Estimates from a network trained on simulations for known or invented materials.

ML-r2SCAN+rVV10 predicts that Mg₃Bi₂Se₂Te₄ (space group R-3m) has a CBM effective mass of 0.256 m_0.